Machine-learning estimates, not calculations

crystal	space group	system	theory	remark	result
w-AlN	-	Sb on the Al site beside a Mn_Al substitution	ML-HSE06	shallow levels aren't counted	0/-1 charge-state transition energy above the VBM 4.13 eV
bixbyite In2O3	Ia-3	complex of substitutional La on the In site and Si at a site normally held by O at nearest-neighbour separation	surrogate HSE06	shallow levels aren't counted	0/-1 thermodynamic level (from VBM) 2.59 eV
c-BAs	-	aluminum atom occupying a boron site paired with substitutional fluorine on the arsenic sublattice	surrogate HSE06	shallow levels aren't counted	-1/-2 charge-state transition energy above the VBM 1.66 eV
silicon	-	Cu_i interstitial paired with an extra, interstitial Fe atom	ML-HSE06	shallow levels aren't counted	position of the +2/+1 level above the VBM 0.29 eV
cubic Y2O3	Ia-3	La replacing an Y atom paired with Ti in place of one Y atom	ML-predicted HSE06	shallow levels aren't counted	+2/+1 level, VBM-referenced 0.3 eV
C	Fd-3m	Mg_C-Se_C pair	ML-predicted HSE06	shallow levels aren't counted	+1/0 thermodynamic level (from VBM) 1.6 eV
2H-MoS2	P63/mmc	Na on Mo's site next to interstitial H	ML-estimated HSE06	shallow levels aren't counted	location of ε(-1/-2) above the valence band edge 0.63 eV
β-Si3N4	-	Sr substituting for Si with a single Si vacancy as its nearest neighbour	estimated HSE06	shallow levels aren't counted	E(+2/+1) − E_VBM 0.07 eV
wurtzite ZnO	-	interstitial Ni with an interstitial Cr atom as its nearest neighbour	estimated HSE06	shallow levels aren't counted	transition level above valence band (+1/0) 2.38 eV
4H-SiC	-	nearest-neighbour configuration of Sb on the C sublattice and a single F interstitial	ML-HSE06	shallow levels aren't counted	+1/0 level, VBM-referenced 0.63 eV
wurtzite GaN	-	complex of the Re-on-Ga substitution and Mg at a site normally held by Ga at nearest-neighbour separation	surrogate HSE06	shallow levels aren't counted	transition level above valence band (0/-1) 2.99 eV
alpha-quartz SiO2	-	one Be atom in place of a host Si atom in the first coordination shell of substitutional Ca on the Si site	ML-estimated HSE06	shallow levels aren't counted	transition level above valence band (+1/0) 1.12 eV